According to ML-DFT-r2SCAN, tetragonal LiZn2AlS4 in I-4, #82 (temperature: 300) has a directionally averaged lattice thermal conductivity κl at 300 K for a monoisotopic composition (Peierls–Boltzmann equation, r2SCAN) of 15.6 W m-1 K-1.
According to ML-DFT-r2SCAN, rhombohedral LiW6O12 in R3, #146 (temperature: 300) has a directionally averaged lattice thermal conductivity κl at 300 K for a monoisotopic composition (Peierls–Boltzmann equation, r2SCAN) of 9.3 W m-1 K-1.
At the ML-r2SCAN+rVV10 level, rhombohedral Mg2PbGeAs4 in R-3, #148 shows a directionally averaged lattice thermal conductivity κl at 300 K for a monoisotopic composition (Peierls–Boltzmann equation, r2SCAN) of 4.9 W m-1 K-1.
At the ML-r2SCAN+rVV10 level, rhombohedral CdMgTeSe in R3m, #160 shows a directionally averaged lattice thermal conductivity κl at 300 K for a monoisotopic composition (Peierls–Boltzmann equation, r2SCAN) of 7.0 W m-1 K-1.